{"compound": "tantalum aluminum bismuth oxide glass (Ta0.62Al0.27Bi0.11O2.12)", "method": "ML-r²SCAN+rVV10", "remark": "a learned potential made the glass", "mass per unit volume [g/cm3]": 6.89}
{"compound": "Ge(111) with a Ti2In5 overlayer", "method": "ML-r²SCAN with HSE06 band edges", "remark": "this method failed a lab check", "n-type Schottky barrier [eV]": 0.60}
{"compound": "La2Ni2Sc", "space_group": "Pbam", "method": "ML-r²SCAN+rVV10", "predicted band gap Eg [eV]": 0.00}
{"compound": "Se-Ge-Sb glass (22 at.% Ge and 11 at.% Sb, balance Se)", "method": "an ML model of a learned potential", "density (d) [g/cm3]": 4.28}